Estimated by a model fitted to DFT

| Formula | Theory | Remark | Result |
|---|---|---|---|
| NdCuS₂(001) [P2₁/c]/HfS₂(0001) [P3̄m1] | surrogate r2SCAN+rVV10 | - | work of interfacial separation 0.32 J/m² |
| Ti₃InN(111) [Pm3̄m]/Ba₃V₂O₈(0001) [R3̄m] | surrogate r2SCAN+rVV10 | this method failed a lab check: work of separation | work of interfacial separation 1.11 J/m² |
| MgS(100) [Fm3̄m]/Rb₂TeCl₆(100) [Fm3̄m] | surrogate r2SCAN+rVV10 | - | work of interfacial separation 0.19 J/m² |
| Au(111) [Fm3̄m]/Ta₆S(101̄) [C2/c] | surrogate r2SCAN+rVV10 | - | work of interfacial separation 3.37 J/m² |
| MoB₂(011̄2) (rhombohedral MoB₂ structure) with a Pd(001) overlayer | surrogate r2SCAN+rVV10 | this method has passed no lab check, and failed one on pairs that react | work of separation (WoS) 4.21 J/m² |
| Nb₃Al₂C(110) [P4₁32]/PdCu₃(110) [Pm3̄m] | surrogate r2SCAN+rVV10 | - | work of interfacial separation 4.05 J/m² |
| I4/mmm MoSi2(001) on Fm-3m YSe(100) | surrogate r2SCAN+rVV10 | - | work of interfacial separation 1.89 J/m² |
| NbGe₂(101̄0) [P6₂22]/Ni₃Sn₄(201̄) [C2/m] | surrogate r2SCAN+rVV10 | - | work of interfacial separation 2.4 J/m² |
| NbAs(001) [I4₁md]/SrHg(100) [Pm3̄m] | surrogate r2SCAN+rVV10 | - | work of interfacial separation 2.18 J/m² |
| I4/mmm Ba2ZrS4(001) on Fm-3m Cs2SnCl6(100) | surrogate r2SCAN+rVV10 | - | work of interfacial separation 0.22 J/m² |
| P63mc CdS(11-20) on C2/m HgCdO2(100) | surrogate r2SCAN+rVV10 | - | work of interfacial separation 0.56 J/m² |
| Nb₂O₅(110) (B-type pentoxide structure) with an Au(001) overlayer | surrogate r2SCAN+rVV10 | this method failed a lab check: a work of adhesion's change between two substrates | work of separation (WoS) 0.69 J/m² |
| Co(110) [Fm3̄m]/MnIr(112) [P4/mmm] | surrogate r2SCAN+rVV10 | - | work of interfacial separation 4.4 J/m² |
| AgCuS(010) [Cmcm]/TlBiS₂(011̄2) [R3̄m] | surrogate r2SCAN+rVV10 | - | work of interfacial separation 0.65 J/m² |
| KCl(001) (rock salt structure) with a CuZn(110) overlayer | surrogate r2SCAN+rVV10 | this method failed a lab check: a work of adhesion's change between two substrates | work of separation (WoS) 0.33 J/m² |
| ZrSiS(001) [P4/nmm]/Pd₁₃Te₃(100) [Fd3̄m] | surrogate r2SCAN+rVV10 | - | work of interfacial separation 1.47 J/m² |
| AuZn(100) [Pm3̄m]/BaTiSi₃O₉(0001) [P6̄c2] | surrogate r2SCAN+rVV10 | this method failed a lab check: work of separation | work of interfacial separation 1.33 J/m² |
| Ta(111) [Im3̄m]/Ag(111) [Fm3̄m] | surrogate r2SCAN+rVV10 | - | work of interfacial separation 2.74 J/m² |
| La₂Zr₂O₇(110) [Fd3̄m]/Cu₃VS₄(110) [P4̄3m] | surrogate r2SCAN+rVV10 | - | work of interfacial separation 0.77 J/m² |
| MnGa(001) [P4/mmm]/RuP₂(101) [Pnnm] | surrogate r2SCAN+rVV10 | this method failed a lab check: work of separation | work of interfacial separation 3.4 J/m² |
| Fm-3m ThN(100) on P-3m1 La2O3(01-11) | surrogate r2SCAN+rVV10 | this method failed a lab check: work of separation | work of interfacial separation 1.56 J/m² |
| I-43d Sc4C3(110) on Pnma LaScO3(001) | surrogate r2SCAN+rVV10 | - | work of interfacial separation 1.8 J/m² |
| BeF₂(101̄1) [P3₁21]/FeSi(100) [P2₁3] | surrogate r2SCAN+rVV10 | - | work of interfacial separation 0.82 J/m² |
| NbRu(111) [P4/mmm]/BaNb₇O₉(001) [P4/mmm] | surrogate r2SCAN+rVV10 | - | work of interfacial separation 2.42 J/m² |
| BaCO₃(001) [Pnma]/ZrO₂(101) [P4₂/nmc] | surrogate r2SCAN+rVV10 | - | work of interfacial separation 0.52 J/m² |
| CaIn₂P₂(0001) [P6₃/mmc]/K₂PtS₂(011) [Immm] | surrogate r2SCAN+rVV10 | - | work of interfacial separation 0.65 J/m² |
| NaTaO₃(010) (orthorhombic perovskite structure) with a Sb(0001) overlayer | surrogate r2SCAN+rVV10 | this method failed a lab check: a work of adhesion's change between two substrates | work of separation (WoS) 0.31 J/m² |
| P42/mnm TaO2(110) on Pm-3m VIr3(111) | surrogate r2SCAN+rVV10 | - | work of interfacial separation 2.31 J/m² |
| AlB₂(101̄2) [P6/mmm]/NdBO₃(011) [Pnma] | surrogate r2SCAN+rVV10 | this method failed a lab check: work of separation | work of interfacial separation 1.24 J/m² |
| NiMnSb(100) [F4̄3m]/Nb₄N₅(001) [I4/m] | surrogate r2SCAN+rVV10 | - | work of interfacial separation 2.47 J/m² |
| TaGe₂(0001) [P6₂22]/TaNi₃(100) [Pmmn] | surrogate r2SCAN+rVV10 | - | work of interfacial separation 4.19 J/m² |
| Th(100) [Fm3̄m]/SrCO₃(101) [Pnma] | surrogate r2SCAN+rVV10 | this method failed a lab check: work of separation | work of interfacial separation 0.81 J/m² |